According to ML-DFT (r2SCAN), BaOs2Si2 in I4/mmm has a net spin moment of 0.000 μB/atom. At the ML-DFT (r2SCAN) level, RuP3O9 in P-1 shows an E<sub>ZPE</sub> of 101 meV/atom. At the ML-DFT (r2SCAN) level, Al<sub>7</sub>RhW<sub>12</sub>O<sub>48</sub> in P1, triclinic shows a V/N of 15.5 A^3/atom. At the ML-DFT (r2SCAN) level, CaLa<sub>2</sub>FPt<sub>2</sub>Se<sub>3</sub> in C2/m, monoclinic shows a −ε′/ε″ (633 nm) of 0.00. At the ML-r2SCAN+rVV10 level, Cu3GaSe4 in Pmn21 shows a ħω_p (max) of 3.21 eV. At the ML-DFT (r2SCAN) level, CaMn<sub>2</sub>InSnPt<sub>2</sub>Rh in P2<sub>1</sub>/c, monoclinic shows a reflectivity at 633 nm of 53.3 %. At the ML-DFT (r2SCAN) level, RhY5Zn4 in P4/mmm shows an elastic constant C<sub>44</sub> of 42.8 GPa. According to ML-r2SCAN+rVV10, I41/amd YSi2(001) on I-42d CuGaSe2(103) has a minimum distance across the interface d<sub>min</sub> of 2.27 angstrom. According to ML-r2SCAN shifted to the HSE06 gap, Mg<sub>2</sub>AlGeAs in P2<sub>1</sub>/m, monoclinic has an absorption threshold for vertical transitions at α = 1 μm⁻¹ of 1.45 eV. According to ML-r2SCAN with HSE06 band edges, a molybdenum antisite on the calcium site (MoCa) in CaMoO<sub>4</sub> in I4<sub>1</sub>/amd, tetragonal (at the chemical potential limit most favorable to the defect) (remark: further charges may be stable) has an energy of formation for net charge -1 with the electron chemical potential at the VBM of 7.84 eV. At the ML-r2SCAN+rVV10 level, YNaTeSe in R3m shows a F<sub>vib</sub>(50 K) of 22.4 meV/atom. At the ML-DFT (r2SCAN) level, BaGeP<sub>2</sub>O<sub>8</sub> in P-3, trigonal (T/K = 300) shows a median group velocity v<sub>g</sub> of the heat carriers of 2.84 km/s.